Neural-network predictions (not calculations).

Within ML-r2SCAN+rVV10, Fm-3m LaBi(100) on R-3m NaInSe2(10-14) is found to have an interface dipole of -0.08 eV.
Within ML-r2SCAN+rVV10, Pbam Ti9Se2(010) on I-42m Cu2WS4(001) is found to have an interface dipole of -0.62 eV.
Within ML-r2SCAN+rVV10, MoP(10-11) grown on Bi2TeO5(100) is found to have an interface dipole of 0.38 eV.
Within ML-r2SCAN+rVV10, KPrS2(0001) grown on Ar(111) is found to have an interface dipole of -0.10 eV.
Fm-3m BaF2(110) on I-42m Cu2CdSiTe4(110) was studied in ML-r2SCAN+rVV10, where its interface dipole equals -1.54 eV.
Cmcm KCuO2(010) on P212121 BaGeO3(001) was studied in ML-r2SCAN+rVV10, where its interface dipole equals -0.94 eV.
P-3m1 CaI2(0001) on P-3m1 CaMg2N2(0001) was studied in ML-r2SCAN+rVV10, where its interface dipole equals -0.24 eV.
Within ML-r2SCAN+rVV10, I41/a CaWO4(001) on Pnma GdGaO3(001), fit 2 is found to have an interface dipole of 0.22 eV.
Fm-3m MgS(100) on F-43m CdS(110) was studied in ML-r2SCAN+rVV10, where its interface dipole equals -0.84 eV.
RbDyO2(10-14) grown on BaMgF4(010) was studied in ML-r2SCAN+rVV10, where its interface dipole equals -0.94 eV.
Within ML-r2SCAN+rVV10, Ta2GaC(0001) grown on CsGeI3(11-20) is found to have an interface dipole of -0.08 eV.
RbLaO2(10-14) grown on Ge(110), lattice match 4 was studied in ML-r2SCAN+rVV10, where its interface dipole equals -2.64 eV.
Within ML-r2SCAN+rVV10, R-3m RbErO2(10-14) on Pnma YF3(101) is found to have an interface dipole of -1.83 eV.
Within ML-r2SCAN+rVV10, TaNi2(001) grown on BaSrTi2O6(110) [perovskite (100)] is found to have an interface dipole of 0.81 eV.
Within ML-r2SCAN+rVV10, B6As(10-11) grown on ZnFe2O4(110) is found to have an interface dipole of 0.45 eV.
Within ML-r2SCAN+rVV10, TaAs(001) grown on GaP(110) is found to have an interface dipole of -0.49 eV.